Compound; Theory; Remark; W_sep [J/m^2]
Fm-3m CaO(100) on Fd-3m Si(100), fit 4; ML-r2SCAN+rVV10; this method failed a lab check; 1.03
cubic TbMg (100)/hexagonal WS2 (0001) interface; ML-r2SCAN+rVV10; this method failed a lab check; 1.45